Within ML-DFT (r2SCAN), TiAg3Zn (Cmcm) is found to have a solar absorptance of an opaque sample of 42.2 %. Sc2Ir12Si7 (P-3) was studied in ML-DFT (r2SCAN), where its ε″ (interband, 0.5 eV) equals 38.6. AgSbSCl2 (Cm) was studied in ML-r2SCAN+rVV10 shifted to the HSE06 gap, where its optical absorption coefficient for vertical transitions at a wavelength of 589 nm equals 0.0 per μm. Within ML-r2SCAN+rVV10 with HSE06 band edges, Au (110) on a Zn3P2 (001) substrate (remark: this method failed a lab check) is found to have a ΦBp of 0.29 eV.